Properties predicted by machine learning (not simulated directly):

With ML-r2SCAN+rVV10, we obtain for Cd(0001) bonded to tungsten carbide-type MoC(10−10) (remark: this method failed a lab check) an interfacial work of separation of 1.70 J/m2.
Calculations on Co(0001) on Ti2N(110) (anti-rutile structure) with ML-r2SCAN+rVV10 (remark: this method failed a lab check) yield an interfacial work of separation of 3.60 J/m2.
Calculations on Li(110) bonded to SiO2(111) (α-cristobalite type) with ML-r2SCAN+rVV10 (remark: this method failed a lab check) yield an interfacial work of separation of 1.43 J/m2.
With ML-r2SCAN+rVV10, we obtain for Co(0001) bonded to Ti-terminated aluminium diboride-type TiB2(0001) (remark: this method failed a lab check) an interfacial work of separation of 5.24 J/m2.
With ML-r2SCAN+rVV10, we obtain for Mo(110) on HfSi2(101) (C49 structure) (remark: this method failed a lab check) an interfacial work of separation of 4.12 J/m2.
With ML-r2SCAN+rVV10, we obtain for Rh(111) bonded to ruthenium diboride-type RuB2(110) (remark: this method failed a lab check) an interfacial work of separation of 4.66 J/m2.
Calculations on Na(110) bonded to ilmenite-type MgTiO3(0001) with ML-r2SCAN+rVV10 (remark: this method failed a lab check) yield an interfacial work of separation of 1.05 J/m2.
With ML-r2SCAN+rVV10, we obtain for RuAl(110) bonded to Ga2O3(010) (β-gallia type) (remark: this method failed a lab check) an interfacial work of separation of 2.37 J/m2.
With ML-r2SCAN+rVV10, we obtain for Cu(111) bonded to fluorite-type BaF2(110) (remark: this method failed a lab check) an interfacial work of separation of 0.38 J/m2.
Calculations on Pt3Sn(111) bonded to fluorite-type BaF2(111) with ML-r2SCAN+rVV10 (remark: this method failed a lab check) yield an interfacial work of separation of 0.53 J/m2.
With ML-r2SCAN+rVV10, we obtain for Ta(110) on PbWO4(101) (scheelite structure) (remark: this method failed a lab check) an interfacial work of separation of 1.48 J/m2.
With ML-r2SCAN+rVV10, we obtain for Sb(0001) bonded to wolframite-type InTaO4(−111) (remark: this method failed a lab check) an interfacial work of separation of 0.39 J/m2.